# Output of a DFT surrogate for materials that may not exist

Compound, Space group, Theory, Remark, Result
Ni2Ir3Pt5(102) slab, #123, ML-DFT-r2SCAN, -, work function 5.3 eV
Rh(001)/WC-terminated W2C(110) (ζ-Fe2N type) interface, -, ML-r²SCAN+rVV10, this method failed a lab check, work of separation 5.1 J/m²